Neural-network predictions.

According to ML-r²SCAN+D3, arsenic-tellurium glass (30 at.% As and 70 at.% Te) (remark: a learned potential made the glass) has an estimated energy gap excluding band tails of 0.93 eV. According to ML-r²SCAN+rVV10, Pd3InAs3 (P21) has a formation energy from the elements of -0.37 eV/atom. At the ML-r²SCAN+rVV10 level, aluminum silicon yttrium oxynitride glass (Al₀.₄₄Si₀.₄Y₀.₁₆O₁.₄₃₄N₀.₁₇₇) (remark: a learned potential made the glass) shows a density ρ of 3.25 g/cc. According to ML-r²SCAN+U, triclinic Ag₂Cu₂VF₁₂ (P1̄) has a formation energy from the elements of -2.04 eV/atom. According to ML-r²SCANh, Lu3TaV2O12 (Pmc21) has a high-frequency dielectric constant ε_∞ of 4.21. At the ML-r²SCAN on a learned potential's paths level, vacancy-mediated B self-diffusion in hexagonal ScB₂ (P6/mmm) (path: the easiest) shows a diffusion barrier of 2.28 eV. According to ML-r²SCAN+rVV10 with HSE06 band edges, the TiTe₂/1L-SnS contact (remark: this method failed a lab check) has a Schottky barrier height for electrons of 1.72 eV. According to ML-DD-RSH-CAM, a missing O atom (V_O) in monoclinic LuTa₂GaO₈ (C2/c) (remark: further charges may be stable) has an ε(+1/0) − E_v of 4.74 eV. At the ML-r²SCAN level, hexagonal TaMn₂AlGa₅B (P6̄m2) shows an estimated band gap E_g of 0.00 eV. At the ML-GGA-PBEsol level, tetragonal Zr₃Cd₆CuAu₃ (I4/mmm) shows a modulus of elasticity in shear of 37.4 GPa. At the ML-r²SCAN+rVV10 with HSE06 band edges level, interstitial Se (Seᵢ) in cubic Cd₄Te₃Se (P4̄3m) (remark: further charges may be stable) shows an ε(+1/0) − E_v of 0.18 eV. According to ML-r²SCAN, monoclinic NiAu₂F₈ (P2₁/c) has a high-frequency dielectric constant ε_∞ of 2.93. According to ML-r²SCAN, amorphous Ta53As47 oxynitride with 20% N (remark: a learned potential made the glass) has a ΔE_form of -2.12 eV/atom. At the ML-r²SCAN level, the (121) surface of Hf3Ni4Si4 (Immm) shows an adsorption energy of NH₃ calculated with the r²SCAN functional of -1.36 eV. At the ML-r²SCAN level, tetragonal Sr₂IrAgN (P4/mmm) shows an unscreened plasma frequency of 4.67 eV. According to ML-r²SCAN+rVV10 with HSE06 band edges, the Fe(110)/1L-SnS contact (remark: this method failed a lab check) has a Schottky barrier height for electrons of 0.95 eV. At the ML-r²SCAN level, amorphous As60Si32Ga8 oxide (remark: a learned potential made the glass) shows an ε(0) of 6.31. At the ML-r²SCAN level, tetragonal ZnInGaSe₄ (I4̄) shows an electron band mass of 0.164 m_e. According to ML-r²SCAN+rVV10, a film of Ca(001) on Zr-terminated CaZrO₃(010) (orthorhombic perovskite structure) (remark: this method failed a lab check) has an interface separation energy of 1.44 J/m^2. According to ML-r²SCAN, amorphous SiO₂/HfO₂ with a mixed-oxide dipole layer (75% V, 25% Ba) (remark: a learned potential made the glass; this method failed a lab check; the HfO2 is largely crystalline) has a V_t shift of -0.594 V. At the ML-r²SCAN level, hexagonal LaSnP (P6̄2m) shows an orientation-averaged linear expansion coefficient α(300 K) of 14.0 10⁻⁶/K. At the ML-HSE06 + SOC level, the interface of Zn₀.₉₃₇₅Cd₀.₀₆₂₅S₀.₆₂₅Te₀.₃₇₅ with InAlAs (In fraction 0.25) grown on GaSb(001) (remark: this method failed a lab check) shows a VBO (Zn₀.₉₃₇₅Cd₀.₀₆₂₅S₀.₆₂₅Te₀.₃₇₅ relative to In₀.₂₅Al₀.₇₅As) of -0.13 eV. At the ML-r²SCAN level, La12Co35AuSi24 (Cmmm) shows a formation energy from the elements of -0.55 eV/atom. According to ML-r²SCAN+rVV10 with HSE06 band edges, the Ir(100)/1L-PbI₂ contact (remark: this method failed a lab check) has a Schottky barrier height for electrons of 1.03 eV.